Neither calculated nor measured, every value below is a machine-learned model's estimate of what the named method would find. Some random noise has been added.

The ML-estimated r2SCAN number for the bulk-to-interface segregation energy of one C atom in place of a host Si atom at the interface of SiGe(110) with an overlayer of Zr5Ge3 (Mn5Si3 type) (remark: an idealized interface) is about -2.3 eV.
Going by ML-estimated HSE06, the defect-defect binding energy for the C interstitial next to the Cr interstitial in In0.5Ga0.5As, with In and Ga in alternate (001) planes (the real alloy is mostly random) (remark: all defects neutral) should be 2.7 eV.
Q: What is the ML-estimated HSE06 neutral-state binding energy for Ge on the Sn sublattice adjacent to the N_O substitutional defect in SnO (P4/nmm)? A: about 0.6 eV.
The ML-estimated r2SCAN+rVV10 result for the relaxed work of separation (impurity left on the energetically preferred surface) of an interface holding C at a coverage of 1/3 ML between Cd(0001) and TiO2-ended BaTiO3(001) (cubic perovskite structure) (remark: this method failed a lab check: a work of adhesion's change between two substrates) is 0.9 J/m2.
The ML-estimated r2SCAN interface segregation energy for a substitutional N atom at the amorphous Tb2O3/Si(001) interface (remark: an idealized interface; a learned potential made the glass) is -3.02 eV.
Checked the ML-estimated HSE06 pairwise binding energy for the Fe interstitial in the first coordination shell of P on the N sublattice in cubic BN (remark: all defects neutral) and got 0.68 eV.
Turning to Be occupying one Si site in the interfacial region of ZrGe/SiGe(001) (remark: an idealized interface), the ML-estimated r2SCAN interface segregation energy amounts to -1.6 eV.
